These calculated values have been blurred a little, so none is exact

{"compound": "AlAs", "system": "+2 state of the interstitial Ca atom, zinc-blende", "method": "approximate r2SCAN", "kinetic barrier to long-range diffusion (in all three dimensions) [eV]": 1.74}
{"compound": "C", "space_group": "Fd-3m", "system": "interstitial Pd diffusion, diamond-cubic, charge 0", "method": "approximate r2SCAN", "energy barrier for diffusion (excluding formation) (in all three dimensions) [eV]": 3.64}
{"compound": "BN", "system": "F on interstitial sites in charge state +1, zinc-blende", "method": "approximate HSE06", "remark": "r2SCAN's barrier changed by +0.38 eV from the smaller supercell to the larger, so it may not be converged in the cell's size", "migration enthalpy (in all three dimensions) [eV]": 2.33}
{"compound": "In2O3", "space_group": "Ia-3", "system": "+4 state of interstitially diffusing Ru, bixbyite, unpaired electrons: 2", "method": "approximate r2SCAN", "remark": "The lowest form's or the saddle's largest moves, in the smaller cell and then in HSE06, add up to over 0.8 Å, so HSE06's value is less sure", "hopping barrier for long-range diffusion (in all three dimensions) [eV]": 1.89}
{"compound": "In0.5Ga0.5As, with In and Ga in alternate (001) planes (the real alloy is mostly random)", "system": "Ti_i carrying total charge +2, unpaired electrons: 2", "method": "approximate r2SCAN", "migration energy (within the (0 0 1) plane) [eV]": 0.21}
{"compound": "CaF2", "space_group": "Fm-3m", "system": "Sb migration by the interstitial mechanism, fluorite-type, charge -1", "method": "approximate HSE06", "remark": "The lowest form's or the saddle's largest moves, in the smaller cell and then in HSE06, add up to over 0.8 Å, so HSE06's value is less sure", "migration energy (in all three dimensions) [eV]": 0.32}
{"compound": "LiTaO3", "space_group": "R3c", "system": "migration of interstitial As, rhombohedral, charge +3", "method": "approximate HSE06", "migration barrier (in all three dimensions) [eV]": 2.76}
{"compound": "Ru", "space_group": "P63/mmc", "system": "Ag on the Ru site paired with a Ru vacancy, hcp", "method": "approximate r2SCAN", "energy barrier for diffusion (excluding formation) (in all three dimensions) [eV]": 2.6}
{"compound": "SiGe", "space_group": "F-43m", "system": "Hf migration by the interstitial mechanism, ordered zinc-blende, charge +1, unpaired electrons: 3", "method": "approximate r2SCAN", "remark": "If the spin changes on the way, to 1 unpaired electrons, the barrier in r2SCAN could be as low as 1.88 eV; If the spin changes on the way, to 1 unpaired electrons, the barrier in HSE06 could be as low as 1.95 eV", "rate-limiting migration barrier (in all three dimensions) [eV]": 2.04}
{"compound": "TaC", "space_group": "Fm-3m", "system": "O atom at an interstitial site, rock-salt", "method": "approximate r2SCAN", "migration energy (in all three dimensions) [eV]": 0.63}
{"compound": "ZnS", "system": "vacancy-mediated Si_Zn (V_Zn partner) in charge state 0, zinc-blende", "method": "approximate r2SCAN", "diffusion barrier (in all three dimensions) [eV]": 2.25}